The numbers that follow are not calculations or measurements: all are machine-learned estimates of what the specified method would give. Some random noise has been added.

This section concerns a pair of adjacent defects in SiGe, ordered as zinc blende (the real alloy is random) comprising the Nb_i defect and a single N atom replacing Si, whose neutral binding energy (referenced to the two isolated neutral defects, positive if pairing is favoured) in ML-HSE06 is 2.3 eV.
ML-HSE06 | Sc occupying one Ge site and O substituting for Ge side by side in SiGe | binding energy (drop in energy from two distant neutral defects to one neutral pair) | about 3.3 eV
In the case of Ge containing an interstitial Hf atom attached to a complex of one vacancy and three S on adjoining lattice sites (remark: all defects neutral), the interstitial-to-cluster binding energy from ML-HSE06 is about 3.0 eV.
Property: pair binding energy (neutral charge states, negative if unbound); system: the C interstitial paired with substitutional Cl on the Ge site at nearest-neighbour distance in germanium; ML-HSE06 value: about 2.2 eV.
This section concerns SiGe (F-43m) with a single Au interstitial sitting right next to Bi at a site normally held by Ge (remark: all defects neutral), whose defect-defect binding energy in ML-HSE06 is 0.6 eV.
For reference, the ML-HSE06 complex binding energy (sum of the two neutral formation energies minus that of the neutral pair) for Ru occupying one Si site and an extra Pt atom between lattice sites in adjacent positions in the SiGe (F-43m) lattice is 1.68 eV.
Result for the Cl_i defect next to a substitutional Zr atom in germanium, ML-HSE06 level, binding energy (cost of moving the two defects far apart, all species neutral): 2.31 eV.
If ML-HSE06 is used for germanium with an interstitial Zr atom sitting right next to interstitial Pd, the resulting binding energy (drop in energy from two distant neutral defects to one neutral pair) is about 0.8 eV.
